Machine-learning estimates for known or invented materials (not simulated directly)

ML-DFT (r2SCAN) gives Ba6Sr15Pd5Au10 in Pmc21 an interband ε2 (1 eV) of 28. ML-DFT (r2SCAN) predicts that Hf3Zr4Sc5Ir2 in Cmcm has an interband ε2 (1 eV) of 38. ML-DFT (r2SCAN) gives In2LaGe2 in P-3m1 an interband ε2 (1 eV) of 25. ML-DFT (r2SCAN) gives Y2Pt3PdSi4 in Imm2 an interband ε2 (1 eV) of 27.